Within ML-r2SCAN+rVV10 and r2SCAN, ordered CdTe0.2S0.8 in R3m is found to have an effective longitudinal optical phonon frequency of 31.7 meV.